# Surrogate-model predictions for materials that may not exist

Sr6Sb3As [P21/c]
functional: ML-DD-r2SCANH with spin-orbit coupling
predicted Eg: 1.5 eV

amorphous S12Te88
functional: an ML model of a learned potential
mass density: 5.6 g/cm³

KCu2OsBr8 [P-1]
functional: ML-r2SCAN+rVV10
formation energy per atom: -0.6 eV per atom

Li6CuTc3W4O22 [R3], N_O, in the growth that favours it most
functional: ML-r2SCAN with HSE06 band edges
remark: further charges may be stable
energy of defect formation with the Fermi level at the gap centre: 2.5 eV

BaHf3Zr4Al2Zn2(10-11) [P3m1]
functional: ML-RPBE
ΔE_ads(OH) at the RPBE level: -2.0 eV

Y2Fe5Si4(015) [Fmmm]
functional: ML-RPBE
WF: 3.9 eV

hafnium triselenide [P21/m]
functional: ML-HSE06+D3
predicted Eg: 0.9 eV

BaPdOSe [P4/nmm]
functional: ML-hybrid DFT (HSE06)
electronic part of the relative permittivity (εel): 6.4

ZnSe (110)/ZnO (11-20) heterostructure
functional: ML-r2SCAN+rVV10 with HSE06 band edges
valence band lineup (ZnSe measured from ZnO): 1.3 eV

CdTa2(311) [Fd-3m]
functional: an ML model of the study of adsorption in HSE06 (starting from r2SCAN's structures)
HSE06 ΔE_ads(H): -1.1 eV

CuPd (110) on top of LiCl (001)
functional: ML-r2SCAN+rVV10 with HSE06 band edges
Schottky barrier to the conduction band: 4.1 eV

AgAlSeS [P-6m2], at 300 K
functional: ML-DFT (r2SCAN)
κ_lat without phonon-isotope scattering: 2.0 W/(m·K)

BiNiV2O8 [P-3m1]
functional: ML-r2SCAN+U
formation energy per atom: -1.8 eV per atom

Ba2DyBr3OF2 [Pnma], (001) surface
functional: ML-DFT (r2SCAN)
remark: 4f levels left out
ionisation energy: 6.6 eV

AlP (110)/La2GeI2 (0001), fit 2
functional: ML-r2SCAN+rVV10
remark: this method failed a lab check
ideal work of separation (W_sep): 0.2 J/m²

molybdenum containing dissolved lithium at 700 kelvin
functional: ML-DFT (r2SCAN)
free energy of grain boundary segregation: -0.6 eV